Sc2Ni2Hg(100) [P4/mbm, No. 127] was studied in ML-r2SCAN, where its vacuum work function equals 3.51 eV.
P63/mmc Tc(0001) on Fm-3m Xe(110) was studied in ML-r2SCAN+rVV10 (remark: this method failed a lab check), where its work of interfacial separation equals 0.26 J/m2.
Within ML-HSE06, Fr2LaY3Ag2S8 [Cmcm, No. 63] is found to have an estimated electronic band gap of 2.66 eV.
Within ML-HSE06+SOC, In0.3125Al0.6875P/In0.5Al0.5As0.4375Sb0.5625 grown on InP(001) (remark: this method failed a lab check) is found to have a valence band step from In0.5Al0.5As0.4375Sb0.5625 to In0.3125Al0.6875P of -0.97 eV.
Within ML-r2SCAN, Zr3CdSi2 [P63/mmc, No. 194] is found to have a K_0 of 112 GPa.
Al vacancy hopping in Al2Si2O7 [P41212, No. 92] (ion charge: 3, path: the easiest) was studied in ML-r2SCAN on a learned potential's paths, where its migration energy ΔE_m equals 1.68 eV.
Within an ML model of a dielectric-dependent hybrid+SOC, Ba0.5Ca0.5HfO3/PbHf0.5Ge0.5O3 grown on Ba0.5Pb0.5SnO3(001) (remark: this method failed a lab check) is found to have a conduction band step from Ba0.5Ca0.5HfO3 to PbHf0.5Ge0.5O3 of -1.52 eV.
Within ML-r2SCAN+rVV10 with HSE06 band edges, a film of orthorhombic PbCl2 (001) on orthorhombic YAlO3 (100) is found to have a valence band step from YAlO3 to PbCl2 of 0.50 eV.
LiThZrN3 [P4/nmm] was studied in ML-HSE06, where its estimated electronic band gap equals 1.18 eV.
Nb2NiTe5 [Pmmm, No. 47] was studied in ML-r2SCAN+rVV10, where its plasma energy equals 1.94 eV.
KMgI3 [Pnma] was studied in ML-r2SCAN+rVV10 (remark: without LO-TO splitting), where its highest phonon wavenumber at q = 0 (without LO–TO splitting) equals 230 1/cm.
Se on Zn's site in Zn4S3Se [P-43m] was studied in ML-HSE06 (remark: further charges may be stable), where its trap level E_t − E_v (+1/0) equals 0.72 eV.